Rough figures, taken from calculations and perturbed at random

We ran approximate r2SCAN on palladium interstitial migration in rutile GeO2 (net charge 0) and found that its energy barrier for migration along [0 0 1] is 0.09 eV.